1. HfThTaNbN6 (R3): ML-r2SCAN estimated VBM–CBM gap 1.8 eV
2. Sr2PdAs (Cc): ML-r²SCAN+rVV10 estimated VBM–CBM gap 0.0 eV
3. MnOsCd3 (P21): ML-r2SCAN estimated VBM–CBM gap 0.0 eV
4. Tl3GeBi4P6Se21 (P-1): ML-r²SCAN+D4 estimated VBM–CBM gap 0.9 eV
5. SrPbBi2Ge8N14 (P-4): ML-r2SCAN estimated VBM–CBM gap 1.8 eV
6. Al3Zn3Ga13Ni4Ag6 (C2/m): ML-r2SCAN estimated VBM–CBM gap 0.0 eV
7. YIrSe3 (Pnma): ML-r2SCAN estimated VBM–CBM gap 0.8 eV
8. Ca14Si7PbSe30 (Amm2): ML-rev-vdW-DF2 estimated VBM–CBM gap 1.0 eV